Learned estimates of DFT results for possibly hypothetical materials

crystal  symmetry  theory  result
ordered Cd0.25Zn0.75O  P21  ML-r2SCAN, quasi-harmonic to first order  mean linear thermal expansion at 300 K by r2SCAN 4.1 10⁻⁶/K
Ta3TeO3  P63/m  ML-r2SCAN+rVV10, quasi-harmonic to first order  mean linear thermal expansion at 300 K by r2SCAN 6.2 10⁻⁶/K
CaAcIn2  Fm-3m  ML-r2SCAN, quasi-harmonic to first order  mean linear thermal expansion at 300 K by r2SCAN 17.9 10⁻⁶/K
InSbO4  P2/c  ML-r2SCAN  mean linear thermal expansion at 300 K 4.7 ppm/K
Sc6Al8Ge6Pt11  C2/m  ML-r2SCAN, quasi-harmonic to first order  mean linear thermal expansion at 300 K by r2SCAN 9.5 10⁻⁶/K
TiMnB (titanium manganese boride)  Cmcm  ML-r2SCAN, quasi-harmonic to first order  mean linear thermal expansion at 300 K by r2SCAN 8.2 10⁻⁶/K
Sc2Pa2Ti2InNi2  C2/c  ML-r2SCAN, quasi-harmonic to first order  mean linear thermal expansion at 300 K by r2SCAN 9.1 10⁻⁶/K
CaSc12AlGe4 (calcium scandium aluminum germanide)  P4/mmm  ML-r2SCAN  mean linear thermal expansion at 300 K 11.3 ppm/K
Ni2SiO4 spinel  -  ML-r2SCAN, quasi-harmonic to first order  mean linear thermal expansion at 300 K by r2SCAN 5.8 10⁻⁶/K
GdYGe3N4  P-3m1  ML-r2SCAN, quasi-harmonic to first order  mean linear thermal expansion at 300 K by r2SCAN 8.4 10⁻⁶/K
intermetallic TiPdIr2  P4/mmm  ML-r2SCAN, quasi-harmonic to first order  mean linear thermal expansion at 300 K by r2SCAN 7.9 10⁻⁶/K
Ni2HgGeS4  I-42m  ML-r2SCAN  mean linear thermal expansion at 300 K 8.9 ppm/K
BiAl(BO3)2  P-31c  ML-r2SCAN, quasi-harmonic to first order  mean linear thermal expansion at 300 K by r2SCAN 5.8 10⁻⁶/K
Sr8Zn4Sn2Se13S2  R-3m  ML-r2SCAN  mean linear thermal expansion at 300 K 13.5 ppm/K
Nb12AlSnSb2 (niobium aluminum tin antimonide)  Fm-3  ML-r2SCAN, quasi-harmonic to first order  mean linear thermal expansion at 300 K by r2SCAN 7.8 10⁻⁶/K
Cu2AlBTe4  I-4  ML-r2SCAN+rVV10, quasi-harmonic to first order  mean linear thermal expansion at 300 K by r2SCAN 8.6 10⁻⁶/K